Machine-learning estimates, not calculations

ML-estimated HSE06 run on diamond-cubic Ge [Fd-3m], Bi on Ge's site next to interstitial Ni finished: binding energy (positive if they attract) (Fermi level at the conduction band's bottom) = -0.1 eV
surrogate HSE06 run on θ-Al2O3, O_Al-P_O complex finished: neutral binding energy = 3.88 eV
ML-predicted HSE06 run on α-quartz SiO2, B_Si-V_Si pair finished: binding energy of the pair in charge state -4 = -1.23 eV
ML-estimated HSE06 run on monoclinic HfO2 [P21/c], As on O's site next to a vacancy of Hf finished: binding energy for As_O(+3) + v_Hf(0) → As_O–v_Hf(+3) = 8.46 eV
estimated HSE06 run on HfZrO4 [Pc], interstitial F next to interstitial H, an ordered alloy finished: complex binding energy for total charge +1 = 0.18 eV
surrogate HSE06 run on β-Si3N4 [P63/m], Si_N substitutional defect in the first coordination shell of Sn occupying one Si site finished: binding energy with pair and constituents neutral = 1.7 eV
surrogate HSE06 run on zinc-blende GaAs [F-43m], Ba on Ga's site next to a vacancy of As finished: complex binding energy for total charge +2 = 2.01 eV
ML-HSE06 run on tetragonal SrTiO3, nearest-neighbor pair of an extra, interstitial H atom and substitutional Ca on the Ti sublattice finished: binding energy (positive if they attract) (Ca_Ti(0) + H_i(+1) → Ca_Ti–H_i(+1)) = 0.13 eV
surrogate HSE06 run on diamond cubic Si [Fd-3m], F interstitial paired with interstitial Si finished: charge-neutral pair binding energy = 2.1 eV
surrogate HSE06 run on wurtzite AlN [P63mc], Sn_Al-Y_Al complex finished: binding energy (positive if they attract) (between neutral defects) = 0.18 eV
ML-estimated HSE06 run on wurtzite GaN, substitutional Mg on the Ga sublattice next to interstitial H finished: binding energy evaluated at the conduction band's bottom = 0.38 eV
surrogate HSE06 run on 4H-SiC [P63mc], Au on Si's site next to interstitial H finished: complex binding energy, Au_Si(-1) + H_i(-1) → Au_Si–H_i(-2) = 1.74 eV
estimated HSE06 run on zinc-blende InP [F-43m], 1NN complex of a single Cl atom replacing P with the Ag_In substitutional defect finished: fixed-charge binding energy for Ag_In(-2) + Cl_P(+2) → Ag_In–Cl_P(0) = 1.79 eV
estimated HSE06 run on fluorite CeO2, Mn_Ce substitutional defect paired with Fe at a site normally held by Ce at nearest-neighbour distance finished: pair binding energy at total charge 0 = 0.37 eV
estimated HSE06 run on h-BN [P63/mmc], Al on B's site next to I on N's site finished: neutral-state association energy = 1.92 eV
ML-HSE06 run on monoclinic ZrO2, Y on Zr's site next to interstitial C finished: defect-pair binding energy for Y_Zr(-1) + C_i(-1) → Y_Zr–C_i(-2) = 0.02 eV
estimated HSE06 run on bixbyite In2O3, complex of interstitial Mn and substitutional W on the In site at nearest-neighbour separation finished: binding energy for E_F pinned at the conduction band's bottom = 0.64 eV
estimated HSE06 run on wurtzite ZnO, empty Zn lattice site as a nearest neighbour of Re substituting for Zn finished: energy released by the reaction Re_Zn(+3) + v_Zn(-1) → Re_Zn–v_Zn(+2) = 2.01 eV
ML-estimated HSE06 run on rutile GeO2, nearest-neighbour pair of the Ca_Ge substitutional defect and Na at a site normally held by Ge finished: binding energy (positive if they attract) (Ca_Ge(-2) + Na_Ge(-3) → Ca_Ge–Na_Ge(-5)) = -1.98 eV
ML-predicted HSE06 run on zinc-blende SiGe, 1NN complex of a single Ni interstitial with C substituting for Si, an ordered alloy finished: pair binding energy (C_Si(0) + Ni_i(0) → C_Si–Ni_i(0)) = 0.2 eV
estimated HSE06 run on beta-Ga2O3 [C2/m], Si on Ga's site next to Te on O's site finished: binding energy (Fermi level at mid-gap) = -0.17 eV
surrogate HSE06 run on C [Fd-3m], nearest-neighbor pair of a Te_C substitution and substitutional bismuth on the carbon sublattice finished: binding energy of the -1 complex = 1.24 eV
surrogate HSE06 run on 2H-WS2, Ti-on-W substitution next to a single Ni interstitial finished: binding energy, neutral complex from neutral partners = 1.43 eV
ML-predicted HSE06 run on 2H-MoS2, Mg_Mo-K_i pair finished: binding energy (positive if they attract) (between neutral defects) = 1.91 eV
ML-estimated HSE06 run on orthorhombic Si2N2O, Y-on-Si substitution in the first coordination shell of a single Ca atom replacing Si finished: fixed-charge binding energy for Ca_Si(+1) + Y_Si(+1) → Ca_Si–Y_Si(+2) = 0.99 eV
ML-predicted HSE06 run on InGaZnO4 [P2/m], Al_Zn-Sr_Ga pair, an ordered alloy finished: charge-conserving binding energy for Al_Zn(+1) + Sr_Ga(0) → Al_Zn–Sr_Ga(+1) = 0.17 eV
ML-estimated HSE06 run on cubic Sc2O3 [Ia-3], Zr on the Sc sublattice directly beside substitutional P on the Sc site finished: charge-conserving binding energy for P_Sc(+2) + Zr_Sc(+1) → P_Sc–Zr_Sc(+3) = -0.06 eV
ML-predicted HSE06 run on fluorite CaF2, B_Ca-Y_Ca complex finished: binding energy associated with B_Ca(-1) + Y_Ca(0) → B_Ca–Y_Ca(-1) = 1.3 eV
estimated HSE06 run on hexagonal La2O3, nearest-neighbor pair of I replacing an O atom and C substituting for O finished: complex binding energy for total charge 0 = 0.83 eV